These calculated values have been blurred a little, so none is exact

* α-Al₂O₃ in R3̄c, pair made of a C substitutional on Al and a C substitutional on Al: approximate HSE06 hybrid DFT (remark: C_Al–C_Al(-4) may not be converged) trap level E_t − E_v (4-/2-) 5.93 eV
* α-quartz SiO₂, pair made of a C substitutional on O and Cu in an interstitial position: approximate HSE06 hybrid DFT trap level E_t − E_v (1-/0) 5.38 eV
* hexagonal GaN, pair made of a Cd substitutional on Ga and a Li substitutional on Ga: approximate HSE06 hybrid DFT trap level E_t − E_v (3-/2-) 2.23 eV
* m-HfO₂, pair made of a F substitutional on O and a Nb substitutional on Hf: approximate HSE06 hybrid DFT trap level E_t − E_v (0/1+) 3.98 eV
* 4H-SiC in P63mc, Al on Si's site next to interstitial F: approximate HSE06 hybrid DFT (remark: at or just beyond a band edge in HSE06) trap level E_t − E_v (0/1+) 0.42 eV
* β-Si3N4 in P63/m, Al on Si's site next to Ge on Si's site: approximate HSE06 hybrid DFT (remark: Al_Si–Ge_Si(-3) has rearranged away from the named sites; some electrons of Al_Si–Ge_Si(-3) may be the host's own) trap level E_t − E_v (3-/1-) 4.95 eV